Estimated by a model fitted to DFT

P63/mmc Cd(0001) on Pnma HfSi(210) / surrogate r2SCAN+rVV10 / work of separation: 1.42 J/m²
P-3m1 BaMg₂P₂(10-11) with a P4/nmm AcOBr(001) overlayer / surrogate r2SCAN+rVV10 / work of separation: 0.23 J/m²
F-43m InAs(100) with an I-42d AgAlSe₂(101) overlayer / surrogate r2SCAN+rVV10 / work of separation: 0.76 J/m²
Pnnm OsAs₂(010) with a P6₃/mmc Mg(0001) overlayer / surrogate r2SCAN+rVV10 (remark: this method failed a lab check: work of separation) / work of separation: 2.05 J/m²
interface between Pt₃Sn(111) and TiAl-terminated Ti₃AlC(001) / surrogate r2SCAN+rVV10 (remark: this method has passed no lab check, and failed one on pairs that react) / work of separation: 3.94 J/m²
interface between CuZn(110) and Li-terminated LiAlO₂(101) / surrogate r2SCAN+rVV10 (remark: this method failed a lab check: a work of adhesion's change between two substrates) / work of separation: 0.69 J/m²
R-3m Ti₅Al₂C₃(0001) with an Im-3m K(111) overlayer / surrogate r2SCAN+rVV10 / work of separation: 0.85 J/m²
I4/mcm Hf2Ge(101) on Fd-3m ScNi2(111) / surrogate r2SCAN+rVV10 / work of separation: 3.76 J/m²
Pm-3m AuZn(110) with a Pm-3m MgAu(111) overlayer / surrogate r2SCAN+rVV10 / work of separation: 2 J/m²
interface between CuPd(110) and CoSi(110) / surrogate r2SCAN+rVV10 (remark: this method has passed no lab check, and failed one on pairs that react) / work of separation: 3.57 J/m²
Cmc2₁ Cs₂S₃(110) with a R-3m KDyS₂(0001) overlayer / surrogate r2SCAN+rVV10 / work of separation: 0.5 J/m²
Fm-3m Li₂S(111) with a Pmn2₁ WTe₂(001) overlayer / surrogate r2SCAN+rVV10 (remark: this method failed a lab check: work of separation) / work of separation: 0.28 J/m²
P63/mcm Zr5Ge3(10-10) on Ibam SiSe2(010) / surrogate r2SCAN+rVV10 (remark: this method failed a lab check: work of separation) / work of separation: 2.16 J/m²
Fm-3m ThSe(100) on Fm-3m BaO(100) / surrogate r2SCAN+rVV10 (remark: this method failed a lab check: work of separation) / work of separation: 0.8 J/m²
P6₃/mmc MoTe₂(0001) with a Fd-3m PrMg₂(110) overlayer / surrogate r2SCAN+rVV10 (remark: this method failed a lab check: work of separation) / work of separation: 1.12 J/m²
interface between Rh(001) and NaF(001) / surrogate r2SCAN+rVV10 (remark: this method failed a lab check: a work of adhesion's change between two substrates) / work of separation: 0.47 J/m²
P63/mmc Ti2GaC(0001) on Fm-3m PbS(111) / surrogate r2SCAN+rVV10 (remark: this method failed a lab check: work of separation) / work of separation: 3.64 J/m²
R-3m Ca₂PI(10-14) with an Im-3m Li(111) overlayer / surrogate r2SCAN+rVV10 (remark: this method failed a lab check: work of separation) / work of separation: 0.62 J/m²
P4₂/mnm MgF₂(101) with a Pnma BeAl₂O₄(100) overlayer / surrogate r2SCAN+rVV10 / work of separation: 1.59 J/m²
Im-3m Na(110) with a P6/mmm LaGa₂(10-11) overlayer / surrogate r2SCAN+rVV10 / work of separation: 0.97 J/m²
P-4m2 Si₃Ge(112) [diamond structure (110)] with a Fd-3m HfW₂(100) overlayer / surrogate r2SCAN+rVV10 (remark: this method failed a lab check: work of separation) / work of separation: 4.59 J/m²
P6/mmm FeSn(20-21) on Pm-3n Nb3Ge(100) / surrogate r2SCAN+rVV10 / work of separation: 3.16 J/m²
Pm-3n Mo₃Si(100) with a Pm-3m YZn(100) overlayer / surrogate r2SCAN+rVV10 / work of separation: 3.92 J/m²
Fm-3m Al(111) with a Fm-3m ScB₁₂(111) overlayer / surrogate r2SCAN+rVV10 / work of separation: 3.49 J/m²